- SrCu3P (P4mm): ML-r2SCAN minimum plasma frequency 3.9 eV
- Nb4FRu3 (I4/mmm): ML-r2SCAN density of states at the Fermi energy 0.8 per eV per atom